A fitted model's guesses for known or invented materials:

With ML-r2SCAN, we obtain for Ca1 Ga1 Mg2 (space group Cmcm, #63) a resistivity scaling figure of merit ρλ for the best axis of 16 ×10⁻¹⁶ Ω m².
Calculations on SrPd8Zn4 (space group I4/mmm) with ML-r2SCAN yield a reflectivity at 650 nm of 56 %.
With ML-r2SCAN+rVV10, we obtain for Cu2 P2 Se6 (space group P21/c, #14) a C44 of 13 GPa.
With ML-r2SCAN, we obtain for Mg1 Ru4 W5 (space group P4/mmm, #123) an optical absorption per unit volume of a small spherical particle in water between 400 and 700 nm of 8.7 μm²/μm³.
With ML-r2SCAN, we obtain for Be4 O12 Se3 Te1 (space group Pnma, #62) (at 300 K) an anharmonic phonon line width in % of frequency (heat-capacity-weighted average) of 1.7.
With ML-HSE06, we obtain for Sc2 Se5 Sn1 (space group P-1, #2) a predicted E_g^dir (with SOC) of 1.2 eV.
With ML-r2SCAN, we obtain for In2AuGe2Si (space group I-42m) an electronic density of states N(E_F) with SO coupling of 0.31 per eV per atom.
With ML-r2SCAN, we obtain for SrIrPdGe2 (space group I-4m2) a reflectivity at 650 nm of 50 %.
With ML-r2SCAN, we obtain for C2 Ge1 Si1 Ta4 (space group P1, #1) a C44 of 165 GPa.
Calculations on Ru1 W1 Y2 (space group Cmcm, #63) with ML-r2SCAN yield a predicted band gap with SOC of 0.0 eV.
Calculations on Br1 Cl2 Rb1 Zn1 (space group P21/m, #11) with ML-r2SCAN and r2SCAN+rVV10 yield a normal-incidence reflectance below the band gap of 0.060.
With ML-r2SCAN, we obtain for Y3Al12Ir2Au (space group P-1) a bare conduction-electron plasma energy E_p of 3.4 eV.
With ML-r2SCAN, we obtain for B1 Ca1 Ni5 (space group P4/mmm, #123) a wavelength at the reflectance minimum of 492 nm.
Calculations on La2 Si1 Te1 (space group P21/m, #11) with ML-r2SCAN yield a CIELAB lightness L* of 65.
With ML-r2SCAN, we obtain for F1 O2 Sb1 Sr1 (space group P21/m, #11) a B/G of 2.2.
Calculations on Mo1 Pr1 Rh5 V4 (space group P4/mmm, #123) with ML-r2SCAN yield an optical absorption per unit volume of a small spherical particle in water between 400 and 700 nm of 10 μm²/μm³.